These calculated values have been blurred a little, so none is exact.

Approximate PBE0 | interstitial Cu in alpha-Al2O3 (R-3c) | (+/2+) CTL above the VBM | 3.21 eV
Here the binding energy between a solute atom and a vacancy (positive if favourable) for diffusion of rhodium-site chromium via rhodium vacancies in Rh (rhodium) is given by approximate r2SCAN as about 0.0 eV.
The approximate HSE06 prediction for the three-dimensional migration energy of vanadium hopping between interstitial positions in GaP (gallium phosphide) (charge state 0, unpaired electrons: 5) is 0.55 eV.
Property: Qd; system: diffusion of ruthenium-site platinum via ruthenium vacancies in Ru (ruthenium); approximate r2SCAN value: about 4.94 eV.
Method: approximate r2SCAN; property: ΔE_seg (GaN bulk → interface); structure: substitutional Al on the Ga or In site at the In₀.₂₅Ga₀.₇₅N/GaN(0001) heterointerface (sheet concentration of 2.85×10¹⁴ atoms/cm²); value: -0.04 eV.
For the interface of In0.5Al0.5As on In0.5Ga0.5As(001), we find the approximate HSE06 conduction band step from In₀.₅Ga₀.₅As to In₀.₅Al₀.₅As to be about 0.5 eV.
The table lists the approximate r2SCAN binding energy between a solute atom and a vacancy (positive if favourable) for diffusion of tungsten-site platinum via tungsten vacancies in W (tungsten) as 0.9 eV.
For the (0 1 0) in-plane migration barrier (upper bound) for fluorine hopping between interstitial positions in C54 titanium disilicide (Fddd), the approximate r2SCAN value is about 0.2 eV.
The E_mig along [0 0 1] that approximate r2SCAN assigns to fluorine hopping between interstitial positions in GaN (gallium nitride) (charge state -1) is 1.99 eV.
For Sn substituting for Si on the film side of the interface between Si and amorphous Ti₀.₅₀Si₀.₅₀ (sample 23, site 3, coordinated by 5 Ti and 2 Si), we find the approximate r²SCAN (VASP, relaxed) change in n-type Schottky barrier height to be about -0.03 eV.
If you need the valence band step from In₀.₀₆₂₅Al₀.₁₂₅Ga₀.₈₁₂₅As to In₀.₁₂₅Al₀.₈₇₅As for the In₀.₁₂₅Al₀.₈₇₅As–In₀.₀₆₂₅Al₀.₁₂₅Ga₀.₈₁₂₅As heterointerface, pseudomorphic on GaAs(001), approximate HSE06 + SOC gives about -0.02 eV.
Estimated solute segregation energy at the strongest trapping site for cadmium in iridium at 550 K (approximate r2SCAN): -0.92 eV.
The approximate HSE06 three-dimensional migration energy for N migration by the interstitial mechanism in GaSb (F-43m, zinc-blende, charge 0, unpaired electrons: 1) (remark: The search reached its limit of time before it had tried every likely hop, so a lower path is likelier than usual; The final single points moved r2SCAN's barrier by +0.23 eV, so it depends on the k-points, or on which electronic state a run finds) is about 0.50 eV.
For the ΔE_seg (Si₀.₅Ge₀.₅ bulk → interface) of the Si₀.₅Ge₀.₅/Si(001) heterostructure with an interfacial Ge or Si atom replaced by Be (sheet concentration of 1.69×10¹⁴ atoms/cm²) (remark: the alloy is an ordered stand-in), approximate r2SCAN yields 0.07 eV.
When the Al_{Hf}–Ti_{Hf} pair in baddeleyite-type hafnium oxide (remark: the host may rearrange around Al_Hf–Ti_Hf(+1)) is treated with approximate HSE06, the (0/+) CTL above the VBM is about 0.6 eV.
The three-dimensional migration energy for magnesium hopping between interstitial positions in tetragonal strontium titanate (I4/mcm, charge state +2), according to approximate HSE06, is 0.42 eV.
The short answer is that the approximate r2SCAN ΔE_seg (Si₀.₅Ge₀.₅ bulk → interface) for In in place of Ge or Si at the interface of Si0.5Ge0.5 on Si(111) (1.95×10¹⁴ per cm²) (remark: the alloy is an ordered stand-in) is 0.02 eV.
